monoclinic Sr₃Cd₂P₄ (C2/m); ML-r2SCAN+rVV10; formation energy: -1.0 eV/atom
TiAl(101) on O-ended PtCoO2(0001) (delafossite structure); ML-r2SCAN+rVV10 (remark: this method failed a lab check); work of separation: 5.0 J/m²